Estimated by a model fitted to DFT

According to surrogate HSE06 hybrid DFT, Li on Hf's site next to a vacancy of O in monoclinic HfO2 [P21/c] (remark: shallow levels aren't counted) has a (-/2-) thermodynamic transition level below the conduction band edge of 0.92 eV.
At the ML-predicted HSE06 hybrid DFT level, F on Si's site next to P on Si's site in 3C-SiC [F-43m] shows a complex binding energy (F_Si^{-} + P_Si^{+} + e⁻ -> (F_Si-P_Si)^{-}, positive if bound) of 1.26 eV.
According to ML-predicted HSE06 hybrid DFT, Ba on Al's site next to Nb on Al's site in wurtzite AlN [P63mc] has a complex binding energy (Ba_Al^{-} + Nb_Al^{-} -> (Ba_Al-Nb_Al)^{2-}, positive if bound) of 0.03 eV.
According to estimated HSE06 hybrid DFT, a Mo_Al-Na_i pair in α-Al2O3 has a complex binding energy (Mo_Al^{-} + Na_i^{+} -> (Mo_Al-Na_i)^{0}, positive if bound) of 0.95 eV.
At the ML-predicted HSE06 hybrid DFT level, C on N's site next to Zn on B's site in BN [F-43m] (remark: shallow levels aren't counted) shows a (2+/+) thermodynamic transition level above the valence band edge of 0.38 eV.
According to surrogate HSE06 hybrid DFT, a S_O-Te_O pair in alpha-quartz O2Si [P3221] (remark: shallow levels aren't counted) has a (+/0) thermodynamic transition level below the conduction band edge of 5.38 eV.
According to ML-r2SCAN meta-GGA, Co migration by the interstitial mechanism in ZrO2 [P21/c] (monoclinic, charge +2) has a migration barrier of 3.08 eV.
At the ML-predicted HSE06 hybrid DFT level, Ca on Ga's site next to Mn on Ga's site in beta-Ga2O3 [C2/m] shows a complex binding energy (Ca_Ga^{-} + Mn_Ga^{-} -> (Ca_Ga-Mn_Ga)^{2-}, positive if bound) of -0.46 eV.